## RaRuO3 (space group P3m1)
ML-HSE06 results
predicted bandgap energy: 1.54 eV

## monoclinic Mg8Cd7GeSe8S8 (space group Cm)
ML-HSEsol results
predicted bandgap energy: 1.77 eV